Machine-learning estimates, not calculations

Formula & Space group & System & Theory & Remark & Charge-state transition level (+1/0) referenced to the VBM [eV] \\
\hline
monoclinic HfO2 & P21/c & Be on Hf's site next to Lu on Hf's site & estimated hybrid DFT (HSE06) & shallow levels aren't counted & 0.61 \\